The reference value for the ML-estimated Debye θ of FeGeIr is 296 K.

The reference value for the ML-estimated Debye θ of Sr₃Ir is 167 K.

The reference value for the ML-estimated Debye θ of LaPt₁.₂₆Si₀.₇₄ is 213 K.